Estimates for ideal, clean interfaces

Ba₃P₄(010) (Fdd2) covered by Li₃PO₄(100) (Pnma); ML-predicted r2SCAN+rVV10; ideal work of separation (W_sep) 0.4 J/m2
MoO₂(010) (P2₁/c) covered by LaPb₃(100) (Pm3̄m); ML-predicted r2SCAN+rVV10; ideal work of separation (W_sep) 1.7 J/m2
Mg(101̄0) (P6₃/mmc) covered by NiGe(001) (Pnma); ML-predicted r2SCAN+rVV10; ideal work of separation (W_sep) 1.9 J/m2
CdAs₂O₆(101̄0) (P3̄1m) covered by MoP₂(010) (Cmc2₁); ML-predicted r2SCAN+rVV10 (remark: this method failed a lab check: work of separation); ideal work of separation (W_sep) 2 J/m2
Pm-3m AuZn(111) on I41/a CaWO4(001); ML-predicted r2SCAN+rVV10 (remark: this method failed a lab check: work of separation); ideal work of separation (W_sep) 0.7 J/m2
Pb(111) on WO2(111) (tugarinovite structure); ML-predicted r2SCAN+rVV10 (remark: this method has passed no lab check, and failed one on pairs that react); separation work 0.8 J/m2
I4/m Ga2Te5(101) on I-42d MgGeP2(110); ML-predicted r2SCAN+rVV10; ideal work of separation (W_sep) 1 J/m2
LiTl(100) (Pm3̄m) covered by LuRh₂(111) (Fd3̄m); ML-predicted r2SCAN+rVV10; ideal work of separation (W_sep) 2.4 J/m2
ScAl₃(111) (Pm3̄m) covered by Ru₅Si₃(100) (Pbam); ML-predicted r2SCAN+rVV10; ideal work of separation (W_sep) 4 J/m2
Cmcm YGe3(010) on P-3m1 BaMg2P2(0001); ML-predicted r2SCAN+rVV10 (remark: this method failed a lab check: work of separation); ideal work of separation (W_sep) 1.4 J/m2
BiTi₈O₇(010) (Cmmm) covered by Li(110) (Im3̄m); ML-predicted r2SCAN+rVV10; ideal work of separation (W_sep) 1.6 J/m2
YTaO₄(001) (P2/c) covered by Ta(110) (Im3̄m); ML-predicted r2SCAN+rVV10 (remark: this method failed a lab check: work of separation); ideal work of separation (W_sep) 2.1 J/m2
Ta₂AlC(0001) (P6₃/mmc) covered by CoSi₂(111) (Fm3̄m); ML-predicted r2SCAN+rVV10; ideal work of separation (W_sep) 4.5 J/m2
V₃Si(111) (Pm3̄n) covered by CuTe(001) (Pmmn); ML-predicted r2SCAN+rVV10; ideal work of separation (W_sep) 2.4 J/m2
InF₃(011̄2) (R3̄c) covered by Sr₂B₂O₅(100) (P2₁/c); ML-predicted r2SCAN+rVV10; ideal work of separation (W_sep) 1.2 J/m2
Li(110)–ReB₂(112̄0) interface; ML-predicted r2SCAN+rVV10 (remark: this method has passed no lab check, and failed one on pairs that react); separation work 3 J/m2
Pd₃Sn(111) (Pm3̄m) covered by WN(101̄0) (P6̄m2); ML-predicted r2SCAN+rVV10; ideal work of separation (W_sep) 1.5 J/m2
P42/n Nb3Si(110) on P3121 AlAsO4(01-12); ML-predicted r2SCAN+rVV10 (remark: this method failed a lab check: work of separation); ideal work of separation (W_sep) 3.4 J/m2
CuPd(110)–SrF₂(110) interface; ML-predicted r2SCAN+rVV10 (remark: this method failed a lab check: a work of adhesion's change between two substrates); separation work 0.6 J/m2
ZrOS(100) (P2₁3) covered by Al(100) (Fm3̄m); ML-predicted r2SCAN+rVV10 (remark: this method failed a lab check: work of separation); ideal work of separation (W_sep) 1.7 J/m2
Cu₂SiS₃(010) (Cc) covered by KCl(110) (Fm3̄m); ML-predicted r2SCAN+rVV10; ideal work of separation (W_sep) 0.3 J/m2
Pmmn Cu3Al(021) on R-3c AlF3(10-11); ML-predicted r2SCAN+rVV10 (remark: this method failed a lab check: work of separation); ideal work of separation (W_sep) 0.5 J/m2
AlInN₂(010) (Pmc2₁) [wurtzite (10-10)] covered by TiGa₃(001) (I4/mmm); ML-predicted r2SCAN+rVV10 (remark: this method failed a lab check: work of separation); ideal work of separation (W_sep) 2.6 J/m2
ZrW₂(111) (Fd3̄m) covered by LaBi(100) (Fm3̄m); ML-predicted r2SCAN+rVV10; ideal work of separation (W_sep) 2.4 J/m2